Calculated results with some random noise added

* polar orthorhombic HfO2, missing O atom beside a Ti atom occupying a Hf site: approximate HSE06 transition level above valence band (-2/-4) 5.32 eV
* α-quartz SiO2, nearest-neighbor pair of the O vacancy and substitutional C on the O sublattice: approximate HSE06 (remark: C_O–v_O(0) has rearranged away from the named sites) binding energy (positive if they attract) (between neutral defects) 1.81 eV
* wurtzite GaN, B on Ga's site next to Sc on Ga's site: approximate HSE06 binding energy in the neutral charge state -0.02 eV
* zinc-blende GaSb, Si_Sb-V_Sb pair: approximate HSE06 (remark: Si_Sb–v_Sb can rearrange into a lower defect) (+2/0) level measured from the valence band maximum 0.2 eV
* InP (F-43m), Ga_In bound to a nearest-neighbour In vacancy [-3], zinc-blende: approximate HSE06 long-range migration barrier (in all three dimensions) 2.41 eV
* rutile GeO2 (P42/mnm), complex of Sb at a Ge site and the O vacancy: approximate HSE06 charge-conserving binding energy for Sb_Ge(+1) + v_O(0) → Sb_Ge–v_O(+1) 1.58 eV
* zircon, ZrSiO4, He in interstitial configuration in the 0 charge state: approximate HSE06 activation energy for migration (along [0 0 1]) 0.15 eV
* YF3, Ru atom at an interstitial site [+1], orthorhombic, unpaired electrons: 1: approximate HSE06 migration barrier (along [0 1 0]) 1.62 eV